{"formula": "Y10CoAl3", "sg": "P63/mmc", "xc": "ML-DFT (r2SCAN)", "shear modulus [GPa]": 28.5}
{"formula": "triclinic SbPt2Se6", "sg": "P1, triclinic", "xc": "ML-DFT (PBEsol)", "shear modulus [GPa]": 19.7}
{"formula": "orthorhombic Fr9Cs3Y4In4Sb4", "sg": "Pccm, orthorhombic", "xc": "ML-DFT (r2SCAN)", "shear modulus [GPa]": 6.1}
{"formula": "HgB2Si6Se2", "sg": "R-3m", "xc": "ML-r2SCAN+rVV10", "shear modulus [GPa]": 33.6}
{"formula": "ErNb6Sn5", "sg": "R-3m", "xc": "ML-DFT (r2SCAN)", "shear modulus [GPa]": 70}
{"formula": "tetragonal SnSb4F13", "sg": "I-4, tetragonal", "xc": "ML-DFT (r2SCAN)", "shear modulus [GPa]": 9.6}
{"formula": "monoclinic MgGa2F8", "sg": "C2/m, monoclinic", "xc": "ML-DFT (r2SCAN)", "shear modulus [GPa]": 46.3}
{"formula": "rhombohedral CaPrNb3N5", "sg": "R3m, rhombohedral", "xc": "ML-DFT (r2SCAN)", "shear modulus [GPa]": 140}
{"formula": "Zr3TcTe2", "sg": "P4/mmm", "xc": "ML-DFT (r2SCAN)", "shear modulus [GPa]": 39.9}
{"formula": "NaScSiO4", "sg": "Pmc21", "xc": "ML-DFT-LDA", "shear modulus [GPa]": 64}
{"formula": "hexagonal Pd2SbY2", "sg": "P63/mmc, hexagonal", "xc": "ML-r2SCAN+rVV10", "shear modulus [GPa]": 34.4}
{"formula": "hexagonal KNa2HgBr5", "sg": "P-6m2, hexagonal", "xc": "ML-r2SCAN+rVV10", "shear modulus [GPa]": 7.1}
{"formula": "monoclinic CaZnGe2O6", "sg": "C2/c, monoclinic", "xc": "ML-DFT (r2SCAN)", "shear modulus [GPa]": 50}
{"formula": "monoclinic CaReSi18N26", "sg": "Pm, monoclinic", "xc": "ML-DFT (r2SCAN)", "shear modulus [GPa]": 107}
{"formula": "trigonal Tb3DyTe4F4", "sg": "P3, trigonal", "xc": "ML-DFT (r2SCAN)", "shear modulus [GPa]": 37.1}
{"formula": "FeB7As8S32", "sg": "I-4", "xc": "ML-r2SCAN+U", "shear modulus [GPa]": 14.9}
{"formula": "monoclinic Zr2V3Si4", "sg": "P21/c, monoclinic", "xc": "ML-DFT (r2SCAN)", "shear modulus [GPa]": 123}
{"formula": "orthorhombic TaMoRhPt", "sg": "Pmmm, orthorhombic", "xc": "ML-DFT (r2SCAN)", "shear modulus [GPa]": 148}
{"formula": "triclinic C28H22NiN8O6", "sg": "P-1, triclinic", "xc": "ML-r2SCAN+rVV10", "shear modulus [GPa]": 8.0}
{"formula": "monoclinic Ca8Lu9Ga27Cu2Pd12", "sg": "Pm, monoclinic", "xc": "ML-DFT (r2SCAN)", "shear modulus [GPa]": 44.0}
{"formula": "BaPtNb2", "sg": "Pmmn", "xc": "ML-DFT (r2SCAN)", "shear modulus [GPa]": 19.9}
{"formula": "triclinic Sn5Pt3N4O21", "sg": "P1, triclinic", "xc": "ML-r2SCAN+U", "shear modulus [GPa]": 28.2}
{"formula": "orthorhombic (O2)P2F6", "sg": "Cmce, orthorhombic", "xc": "ML-r2SCAN+rVV10", "shear modulus [GPa]": 7.4}
{"formula": "orthorhombic HfPd6Ge", "sg": "Cmmm, orthorhombic", "xc": "ML-DFT (r2SCAN)", "shear modulus [GPa]": 62}
{"formula": "Ba2HgGa", "sg": "Fm-3m", "xc": "ML-DFT (r2SCAN)", "shear modulus [GPa]": 14.4}
{"formula": "tetragonal Y2CoIrO6", "sg": "P4mm, tetragonal", "xc": "ML-r2SCAN+U", "shear modulus [GPa]": 50}
{"formula": "trigonal Nb4VN6", "sg": "P-31m, trigonal", "xc": "ML-DFT (r2SCAN)", "shear modulus [GPa]": 171}
{"formula": "orthorhombic HfSnTiO6", "sg": "Pna21, orthorhombic", "xc": "ML-DFT (r2SCAN)", "shear modulus [GPa]": 96}
{"formula": "CeRh2B2C", "sg": "P-3", "xc": "ML-DFT (r2SCAN)", "shear modulus [GPa]": 68}
{"formula": "perovskite thulium orthochromite", "xc": "ML-r2SCAN+U+rVV10", "shear modulus [GPa]": 113}
{"formula": "Hf2Hg2N", "sg": "R-3m", "xc": "ML-DFT (r2SCAN)", "shear modulus [GPa]": 54}
{"formula": "YFe2ZnC", "sg": "Cmcm", "xc": "ML-DFT (r2SCAN)", "shear modulus [GPa]": 60}